BeSnP2 in C2/m, (112) surface by ML-r2SCAN+rVV10 → surface energy γ 0.80 J m-2
CsGaSi₂S₆ in Cc, (010) facet by ML-r²SCAN → surface energy γ 0.26 J m-2
Li3FeO3 in Pnma, (102) surface by ML-r2SCAN+rVV10 → surface energy γ 1.06 J m-2
LaAgBi in P6₃/mmc, (112̄8) facet by ML-r2SCAN+rVV10 → surface energy γ 0.95 J m-2
Sc2SiSe in P63/mmc, (11-23) surface by ML-r²SCAN → surface energy γ 0.99 J m-2
Se₄S₂F₁₂ in P2₁/c, (111) facet by ML-r2SCAN+rVV10 → surface energy γ 0.18 J m-2
Ti3B in Pmn21, (120) surface by ML-r²SCAN → surface energy γ 2.43 J m-2
U6N5 in C2/m, (100) surface by ML-r²SCAN → surface energy γ 1.54 J m-2
Cs2GaAlSe3Te in C2/c, (10-1) surface by ML-r²SCAN → surface energy γ 0.12 J m-2
Ni₂Ga₅ in C2/c, (001) facet by ML-r²SCAN → surface energy γ 1.02 J m-2
MgZnTeS in P4₁2₁2, (110) facet by ML-r²SCAN → surface energy γ 0.38 J m-2
Ba2MgPd3Sn4 in P-4m2, (111) surface by ML-GGA-PBEsol → surface energy γ 0.83 J m-2
LaMn₄Ge₆ in Cm, (201̄) facet by ML-r²SCAN → surface energy γ 0.87 J m-2
Ba₂IrS in Fm3̄m, (211) facet by ML-r²SCAN → surface energy γ 0.42 J m-2
Zr4LuO2 in Cmcm, (130) surface by ML-r²SCAN → surface energy γ 1.55 J m-2
V₂WO₆ in C2/c, (110) facet by ML-r2SCAN+U → surface energy γ 0.91 J m-2
MoCr₂Ga in Ama2, (100) facet by ML-r²SCAN → surface energy γ 2.11 J m-2
Ca4FeNbO8 in P21/c, (10-2) surface by ML-r2SCAN+U → surface energy γ 1.09 J m-2
Ba2TaNpO6 in P21/c, (001) surface by ML-r2SCAN+U → surface energy γ 0.95 J m-2
Bi₄Se₅S in Cm, (111) facet by ML-r2SCAN+rVV10 → surface energy γ 0.42 J m-2
Ga₈Nb₇PO₃₂ in Cm, (010) facet by ML-r²SCAN → surface energy γ 1.02 J m-2
TlTcHBr₆ in P1, (110) facet by ML-r2SCAN+rVV10 → surface energy γ 0.17 J m-2
BiCu₂Te₃ in P2₁, (100) facet by ML-r²SCAN → surface energy γ 0.23 J m-2
NbSe₅ in C2/m, (001) facet by ML-r2SCAN+rVV10 → surface energy γ 0.19 J m-2
Zr₂Ni₃Zn in P6₃/mmc, (0001) facet by ML-r²SCAN → surface energy γ 1.92 J m-2
W₄AlC₃ in P3̄m1, (101̄0) facet by ML-GGA-PBEsol → surface energy γ 2.44 J m-2
Sc2NiOsO6 in P21/c, (10-2) surface by ML-r²SCAN → surface energy γ 1.51 J m-2
Ti₄Fe₃Cu in R3̄m, (112̄0) facet by ML-r²SCAN → surface energy γ 2.09 J m-2
K₂CaSc₂Te₃Se₂ in C2/m, (112̄) facet by ML-r2SCAN+rVV10 → surface energy γ 0.42 J m-2
Y₁₅Ga₃TeS₁₁ in P1, (011̄) facet by ML-r²SCAN → surface energy γ 0.73 J m-2
LaPd₂Si₂ in I4/mmm, (101) facet by ML-r²SCAN → surface energy γ 1.46 J m-2
Sn₇WO₁₆ in Immm, (101) facet by ML-r²SCAN → surface energy γ 1.06 J m-2